{"formula": "MgInGaS₄", "sg": "P4₁22, no. 91", "case": "Hᵢ defect, in the growth that favours it most", "xc": "ML-r²SCAN with HSE06 band edges", "remark": "further charges may be stable", "formation energy with the Fermi level at midgap [eV]": 0.87}
{"formula": "Rb₃RuO₅", "sg": "P3₁21, no. 152", "xc": "ML-r2SCAN", "predicted bandgap energy [eV]": 0.48}
{"formula": "Te", "sg": "Im3̄m, no. 229", "case": "In in dilute solid solution", "xc": "ML-r2SCAN", "ΔH_sol (elemental solute reference) [eV]": -0.68}
{"formula": "Sc₅Al₂Ga₃Au₅", "sg": "I4/mmm, no. 139", "xc": "ML-r2SCAN", "B_0 [GPa]": 108}
{"formula": "amorphous Ta53Bi26La13Si8 oxide", "xc": "ML-r²SCAN with HSE06's shift", "remark": "a learned potential made the glass; this method failed a lab check", "predicted E_g (Tauc) [eV]": 4.32}
{"formula": "CsPrP4O12", "sg": "P21/c", "xc": "ML-r2SCAN", "remark": "without LO-TO splitting", "top zone-centre optical mode [cm^-1]": 1325}
{"formula": "glassy C₄₄Si₅₆ (ρ = 2.449 g/cm³)", "xc": "ML-r²SCAN+rVV10", "remark": "a learned potential made the glass", "modulus of elasticity [GPa]": 191}
{"formula": "junction between LaScO₃ and Y₀.₅Bi₀.₅ScO₃ on AgNbO₃(001)", "xc": "an ML model of a dielectric-dependent hybrid + spin-orbit coupling", "remark": "this method failed a lab check", "VBM of LaScO₃ relative to Y₀.₅Bi₀.₅ScO₃ [eV]": -0.98}
{"formula": "KPb₂Br₅", "sg": "Cmmm, no. 65", "xc": "ML-r²SCAN+rVV10", "ΔE_f [eV/atom]": -1.28}
{"formula": "BaSiAs₂", "sg": "I4̄2d, no. 122", "xc": "ML-r2SCAN", "remark": "without LO-TO splitting", "top zone-centre optical mode [cm^-1]": 393}
{"formula": "LaAlWO₆", "sg": "P312, no. 149", "xc": "ML-r2SCAN", "r2SCAN-calculated ε_inf": 4.19}
{"formula": "KFeCr₄Se₈", "sg": "F4̄3m, no. 216", "xc": "ML-r2SCAN", "effective hole mass [m₀]": 1.51}
{"formula": "C3H10I3NO3Pb", "sg": "C2", "xc": "ML-r²SCAN+rVV10", "predicted bandgap energy [eV]": 2.59}
{"formula": "SrPdBr5", "sg": "C2/c", "case": "(20-3) surface", "xc": "ML-r²SCAN+rVV10", "surface energy per unit area [J/m2]": 0.26}
{"formula": "Ba₅Fe₉O₁₆F₉", "sg": "P2₁, no. 4", "xc": "ML-r²SCAN+U", "average electron effective mass [m₀]": 5.8}
{"formula": "4H-SiC–a-Hf₀.₆Si₀.₄S₁.₇₁N₀.₁₉ interface", "xc": "ML-r²SCAN with hybrid band edges", "remark": "a learned potential made the glass; this method failed a lab check", "CBM of Hf₀.₆Si₀.₄S₁.₇₁N₀.₁₉ relative to 4H-SiC [eV]": 0.70}
{"formula": "Dy2FePO7", "sg": "Imma", "xc": "ML-r²SCAN+U", "remark": "4f levels left out", "predicted bandgap energy [eV]": 2.27}
{"formula": "MgC2O4·2H2O", "sg": "Fddd", "xc": "ML-r²SCAN+rVV10", "average electron effective mass [m₀]": 4.5}
{"formula": "interface between Pd₃Al and a-SiO₂", "xc": "ML-r2SCAN", "remark": "a learned potential made the glass", "unrelaxed work of separation [J/m2]": 0.37}
{"formula": "film of TiNi on AlSb(001)", "xc": "ML-r²SCAN with HSE06 band edges", "remark": "this method failed a lab check", "Schottky barrier to the conduction band [eV]": 0.90}
{"formula": "film of TiRe on Ge(110)", "xc": "ML-r²SCAN with HSE06 band edges", "remark": "this method failed a lab check", "Schottky barrier to the conduction band [eV]": 0.49}
{"formula": "glassy Si₅₃Te₄₇", "xc": "ML-r2SCAN", "remark": "a learned potential made the glass", "static dielectric constant": 12.0}
{"formula": "YbRh2As2", "sg": "I4/mmm", "xc": "ML-r2SCAN", "shear elastic modulus [GPa]": 46.9}
{"formula": "a-SiO₂/a-HfO₂ (oxide layer: 50% Mg + 50% V)", "xc": "ML-r2SCAN", "remark": "a learned potential made the glass; this method failed a lab check; the HfO2 is largely crystalline", "threshold voltage shift ΔV_th [V]": -0.202}